| crystal | space group | functional | result |
|---|---|---|---|
| triclinic calcium selenide | P1 | ML-r²SCAN | mean linear CTE at 300 K 14 10⁻⁶/K |
| VBO4 | P3121 | ML-r²SCAN, quasi-harmonic to first order | average linear CTE at 300 K (r2SCAN) 14 10⁻⁶/K |
| monoclinic As2O6V | P2_1 | ML-r²SCAN, quasi-harmonic to first order | average linear CTE at 300 K (r2SCAN) 9 10⁻⁶/K |
| Ba6Hf23 | Fm-3m | ML-r²SCAN, quasi-harmonic to first order | average linear CTE at 300 K (r2SCAN) 10 10⁻⁶/K |
| Sr3Pt2O7 | Cmc21 | ML-r²SCAN, quasi-harmonic to first order | average linear CTE at 300 K (r2SCAN) 8 10⁻⁶/K |
| cubic CoGeMnNi | F-43m | ML-r²SCAN, quasi-harmonic to first order | average linear CTE at 300 K (r2SCAN) 11 10⁻⁶/K |
| tetragonal Ni6Pd2Pt | P4_2/mnm | ML-r²SCAN | mean linear CTE at 300 K 12 10⁻⁶/K |
| hexagonal CoDyO6W | P6_322 | ML-r²SCAN, quasi-harmonic to first order | average linear CTE at 300 K (r2SCAN) 5 10⁻⁶/K |